ML-DFT-r2SCAN predicts that CaTi2SnO6 (Amm2) has a maximum piezoelectric coupling k² for the thickness mode of 21.90 %.